ML-DFT (r2SCAN) predicts that Hf12Co2Si2Ni4B (Fd-3m) (remark: without LO-TO splitting) has a highest Γ-point phonon frequency of 431 1/cm.

ML-DFT (r2SCAN) gives the (110) surface plane of FePt6Zn (P4/mmm) a ΔE_F* (r2SCAN) of -0.23 eV.